Estimated by a model fitted to DFT

crystal & symmetry & system & method & migration barrier [eV] \\
\hline
HfO$_2$ (hafnia) & Pca2$_1$ & cobalt interstitial migration, polar orthorhombic, singly positive & ML-predicted r2SCAN & 2.07 \\